Approximate values: calculated results with some random noise added.

At the approximate hybrid DFT (HSE06) level, the metastable (-/0) defect level above the top of the valence band for F on O's site in hexagonal La2O3 (P-3m1) (remark: a level of F_O(0) may be missing) is 4.64 eV.
For Si diffusing interstitially in AlN (+4 charge state) (remark: r2SCAN's barrier changed by +0.40 eV from the smaller supercell to the larger, so it may not be converged in the cell's size), the migration energy barrier Em parallel to the (0 0 1) plane at the approximate DFT (r2SCAN) level of theory is about 3.2 eV.
Here the 3D migration energy Em (upper bound) for K diffusing interstitially in ordered crystalline InGaZnO4 (+1 charge state) (remark: r2SCAN's barrier changed by -0.36 eV from the smaller supercell to the larger, so it may not be converged in the cell's size; In r2SCAN a form with the displaced host atom further from the guest, or the host further rearranged, lies up to 0.2 eV below the lowest compact form) is given by approximate DFT (r2SCAN) as 2.2 eV.
With exchange and correlation described by approximate DFT (r2SCAN), the migration barrier Em in the [0 0 1] direction for Ta diffusing interstitially in corundum Al2O3 (+2 charge state, unpaired electrons: 1) is about 3.01 eV.
The single-vacancy formation energy for V(Ta)-mediated Pd(Ta) diffusion in bcc Ta, according to approximate DFT (r2SCAN), is about 3.18 eV.
For substitutional Zr on the Hf site adjacent to an O self-interstitial in ferroelectric orthorhombic HfO2 (remark: the host may rearrange around Zr_Hf–O_i(+2)), the approximate DFT (r2SCAN) (0/2+) defect level above the top of the valence band is about 0.13 eV.
This section concerns substitutional P on the Ge site adjacent to substitutional Sn on the Ge site in zinc-blende Si0.5Ge0.5 (No. 216, alloy in an ordered configuration) (remark: P_Ge–Sn_Ge(+1) can rearrange into a lower defect; Sn_Ge(0) can rearrange into a lower defect), whose E_bind (neutral defects, isolated defects minus complex) in approximate hybrid DFT (HSE06) is about -0.08 eV.
Turning to an oxygen–titanium divacancy in rutile (TiO2) (remark: sensitive to the host's soft mode; the host may rearrange around v_O–v_Ti(+1); the host may rearrange around v_O–v_Ti(0)), the approximate hybrid DFT (HSE06) metastable (0/+) defect level below the bottom of the conduction band amounts to 1.5 eV.
In the case of the In0.5Al0.5As/In0.5Ga0.5As(001) heterojunction with an interfacial O_As defect (at a coverage of 1.44 × 10¹⁴ atoms cm⁻²), the change in the band discontinuities ΔEv and ΔEc (In0.5Al0.5As minus In0.5Ga0.5As) from approximate hybrid DFT (HSE06) is 0.04 eV.
In this work, the metastable (+/2+) defect level above the top of the valence band for S on O's site next to Sn on Si's site in alpha-quartz SiO2 (P3221) at the approximate hybrid DFT (HSE06) level is about 0.33 eV.
According to approximate DFT (r2SCAN), the E(dopant in In0.25Ga0.75N) − E(dopant in GaN) for Zn_Ga or Zn_In at the In0.25Ga0.75N/GaN(0001) interface (at a coverage of 2.85 × 10¹⁴ atoms cm⁻²) equals -0.12 eV.
Approximate hybrid DFT (HSE06) | substitutional Cl on the S site adjacent to substitutional Cl on the S site in zinc-blende ZnS | E_bind (Cl(S)• + Cl(S)• ⇌ (Cl(S)-Cl(S))••, isolated defects minus complex) | -0.07 eV
[approximate hybrid DFT (HSE06)] The segregation energy from bulk Si0.5Ge0.5 for Br (interstitial) at the boundary between the Si0.5Ge0.5 layer and the underlying Si(111) (at a coverage of 1.95 × 10¹⁴ atoms cm⁻²) (remark: another sort of site lies lower; the alloy is an ordered stand-in) is about 0.07 eV.
